formula & space group & method & index of refraction for c-polarized light (589 nm) \\
\hline
BiAsO4 & C2221 & ML-r2SCAN shifted to the HSE06 gap & 2.09 \\
trigonal BaCd$_{2}$I$_{6}$ & P$\bar{3}$1m & ML-r2SCAN shifted to the HSE06 gap & 2.13 \\
orthorhombic Ba$_{5}$Cl$_{2}$O$_{12}$ & Pnma & ML-r2SCAN shifted to the HSE06 gap & 1.78 \\
tetragonal Sr$_{2}$InO$_{3}$I & P4/nmm & ML-r2SCAN+rVV10 shifted to the HSE06 gap & 2.05 \\
orthorhombic GaCrSe$_{3}$ & Cmc2$_{1}$ & ML-r2SCAN+rVV10 shifted to the HSE06 gap & 3.65 \\
orthorhombic Lu(SeO$_{3}$)Cl & Pnma & ML-r2SCAN shifted to the HSE06 gap & 1.83 \\
monoclinic Hf$_{3}$Al$_{4}$Cu$_{6}$Se$_{3}$S$_{12}$ & C2/m & ML-r2SCAN shifted to the HSE06 gap & 3.03 \\
tetragonal KNa$_{2}$SbS$_{4}$ & I$\bar{4}$2m & ML-r2SCAN+rVV10 shifted to the HSE06 gap & 2.10 \\
K4HgAs2 & R-3m & ML-r2SCAN+rVV10 shifted to the HSE06 gap & 3.72 \\
rhombohedral Tl$_{2}$CaZnCl$_{6}$ & R$\bar{3}$ & ML-r2SCAN+rVV10 shifted to the HSE06 gap & 1.95 \\
orthorhombic NiHoMn$_{2}$O$_{5}$ & Pmma & ML-r2SCAN+U shifted to the HSE06 gap & 2.47 \\
trigonal BiGeTaO$_{6}$ & P$\bar{3}$1c & ML-r2SCAN shifted to the HSE06 gap & 2.27 \\
Ba2Na2TiCrO8 & P21/m & ML-r2SCAN+U shifted to the HSE06 gap & 1.96 \\
tetragonal Cs$_{4}$PtS & P4/mmm & ML-r2SCAN shifted to the HSE06 gap + SOC & 2.32 \\
PbZnVO4(OH) & P212121 & ML-r2SCAN+U shifted to the HSE06 gap & 2.20 \\
BaAg2SiSe2S2 & Fmm2 & ML-r2SCAN+rVV10 shifted to the HSE06 gap & 2.52 \\